# Values estimated by a neural network for possibly hypothetical materials

[ML-r²SCAN+rVV10 with HSE06 band edges] Ta (110)/CeO2 (111) stack: n-type Schottky barrier = 0.65 eV
[ML-HSE] orthorhombic Al1 Be2 Cu1 Hg1 Te6 (Pbam, No. 55): predicted energy gap = 0.77 eV
[ML-HSE06+D3] rhombohedral I8 Mg3 Ti1 (R-3m, No. 166): predicted energy gap = 2.71 eV
[ML-r²SCAN+U] orthorhombic Ba4 Se11 Ti4 (Pmm2, No. 25): Drude plasma energy ħΩ_p = 1.07 eV
[ML-r²SCAN+rVV10] rhombohedral Sb (R-3m, No. 166), dilute solid solution of nickel: enthalpy of solution from the pure element = 0.98 eV
[ML-HSE] monoclinic La1 O7 V3 (P21/m, No. 11): electronic contribution to the dielectric constant = 5.47
[ML-r²SCAN+rVV10 with HSE06 band edges] R-3c AlF3(0001) on Pnma GeSe(100): hole barrier from AlF3 into GeSe = -7.25 eV
[ML-r²SCAN+rVV10] (010)-oriented orthorhombic Ba1 F4 Mg1 surface (Cmcm, No. 63): IP = 8.63 eV
[ML-r²SCAN] cubic B6 Cs2 H24 Na1 Y1 (Fm-3, No. 202): electronic contribution to the dielectric constant = 2.53
[ML-r²SCAN+U+rVV10] rhombohedral Mn1 N2 O6 (R-3, No. 148): effective mass of a hole (m*h) = 6.3 mₑ
[ML-r²SCAN+rVV10] tetragonal O5 W1 Zr1 (P4/nmm, No. 129): formation energy = -2.81 eV atom⁻¹
[ML-r²SCAN+rVV10 with HSE06 band edges] cubic AlP (100) covered by zinc-blende ZnTe (100): hole barrier from ZnTe into AlP = 0.94 eV